Machine-learning estimates for materials that may not exist (not simulated directly).

At the ML-r²SCAN+rVV10 level, the LaS$_2$ bilayer (remark: this method failed a lab check) shows a W$_{sep}$ of 0.362 J m-2.

At the ML-r²SCAN+rVV10 level, the Sr$_2$CuO$_2$Br$_2$ bilayer (remark: this method failed a lab check) shows a W$_{sep}$ of 0.297 J m-2.

According to ML-r²SCAN+rVV10, the GeAs$_2$ bilayer (remark: this method failed a lab check) has a W$_{sep}$ of 0.319 J m-2.

According to ML-r²SCAN+rVV10, the Ta$_3$TeBr$_7$ bilayer (remark: this method failed a lab check) has a W$_{sep}$ of 0.251 J m-2.

According to ML-r²SCAN+rVV10, the Ti$_2$SbTe$_2$ bilayer (remark: this method failed a lab check) has a W$_{sep}$ of 0.382 J m-2.

According to ML-r²SCAN+rVV10, the CrI$_2$ bilayer (remark: this method failed a lab check) has a W$_{sep}$ of 0.208 J m-2.

According to ML-r²SCAN+rVV10, the BiCuAs$_2$Se$_6$ bilayer (remark: this method failed a lab check) has a W$_{sep}$ of 0.300 J m-2.

At the ML-r²SCAN+rVV10 level, bilayer HfNCl (remark: this method failed a lab check) shows a W$_{sep}$ of 0.251 J m-2.